Estimated by a model fitted to DFT

- monoclinic ZrO2, Cu on Zr's site next to Sb on Zr's site: estimated HSE06 E_B (neutral) 3.39 eV
- zinc-blende SiC, nearest-neighbor pair of a Fe_i interstitial and Te at a Si site: estimated HSE06 equilibrium binding energy at mid-gap -0.77 eV